Surrogate-model predictions

Formula & Functional & Remark & Work of separation [J/m²] \\
\hline
SrMg2N2(0001) on top of hexagonal GaN(10-10) & ML-estimated r²SCAN+rVV10 & - & 1.64 \\
YPO4(110) on top of TbPO4(110) & ML-estimated r²SCAN+rVV10 & - & 1.29 \\
VP(10-10) on top of BaAgP(10-10) & ML-estimated r²SCAN+rVV10 & this method failed a lab check: work of separation & 1.24 \\
Nb2C(011) on top of SiO2(110) [I-42d] & ML-estimated r²SCAN+rVV10 & this method failed a lab check: work of separation & 1.83 \\
Pm-3m CoAl(110) on Pnma YCuS2(001) & ML-estimated r²SCAN+rVV10 & this method failed a lab check: work of separation & 0.88 \\
Cu2CdSnS4(001) on top of GeF2(100) & ML-estimated r²SCAN+rVV10 & - & 0.26 \\
Pt3Ge2(001) on top of CuSbS2(001) & ML-estimated r²SCAN+rVV10 & this method failed a lab check: work of separation & 0.84 \\
YbIn(111) on top of V5Si3(101) & ML-estimated r²SCAN+rVV10 & - & 2.89 \\
Pa(101) on top of monoclinic HfO2(10-1) & ML-estimated r²SCAN+rVV10 & this method failed a lab check: work of separation & 2.45 \\
Fm-3m AcH2(111) on P6/mmm YCu5(10-10) & ML-estimated r²SCAN+rVV10 & - & 1.67 \\
P4/nmm CaHCl(001) on P63/m Si3N4(10-10) & ML-estimated r²SCAN+rVV10 & - & 0.46 \\
Ti5Se4(110) on top of Ta(110) & ML-estimated r²SCAN+rVV10 & - & 2.39 \\